# Surrogate-model predictions for materials that may not exist (not first-principles results)

TiVTc2 [Fm-3m]; ML-r2SCAN meta-GGA; shear modulus: 102 GPa